# Output of a DFT surrogate for possibly hypothetical materials (not first-principles results)

Formula; Space group; Method; Predicted energy gap [eV]
V2Tc2Si; I4/mmm; ML-HSE06; 0.00
Cu₇Mo₃O₁₅(ClO₄)(OH); P1, #1; ML-HSE06; 2.79